Surrogate-model predictions

TiO2 (space group P42/mnm), Ta migration by the interstitial mechanism, rutile, charge +5 / ML-DFT (r2SCAN) / migration barrier 1.38 eV
β-trisilicon tetranitride (space group P63/m, #176), interstitial C diffusion, doubly positive / ML-hybrid DFT (HSE06) / migration barrier 1.04 eV
monoclinic zirconium(IV) oxide (space group P21/c, #14), interstitial vanadium diffusion, doubly positive / ML-DFT (r2SCAN) / migration barrier 2.7 eV
Sc2O3 (space group Ia-3), sodium–vacancy pair moving on the scandium sublattice, bixbyite, -5 charge state / ML-estimated DFT (r2SCAN) / migration barrier 2.38 eV
rutile tin(IV) oxide (space group P42/mnm, #136), interstitial Fe diffusion, doubly positive / ML-predicted DFT (r2SCAN) / migration barrier 0.76 eV
tetragonal tin(II) oxide (space group P4/nmm, #129), interstitial W diffusion, net charge 0 / surrogate hybrid DFT (HSE06) / migration barrier 1.33 eV
zincblende boron monoarsenide (space group F-43m, #216), interstitial Cr diffusion, singly positive / ML-predicted DFT (r2SCAN) / migration barrier 2.12 eV
hexagonal lanthanum sesquioxide (space group P-3m1, #164), migration of the Cl_O–Vac_O pair, triply positive / ML-predicted DFT (r2SCAN) / migration barrier 0.85 eV